Estimates for ideal, clean interfaces

Formula, Method, Remark, W_sep [J/m2]
Zn(0001)/Zr-terminated Zr₂SnC(0001) (211 MAX structure), estimated r²SCAN+rVV10, "this method has passed no lab check, and failed one on pairs that react", 3.04
Pnma Cr3C(011) on Cmcm ZrGe2(010), estimated r²SCAN+rVV10, -, 3.9
tetragonal Sn(100) on orthorhombic Ba₃P₄(110), estimated r²SCAN+rVV10, this method failed a lab check: work of separation, 0.71
tetragonal CrO₂(100) on tetragonal BaAl₂Te₄(100), estimated r²SCAN+rVV10, this method failed a lab check: work of separation, 0.54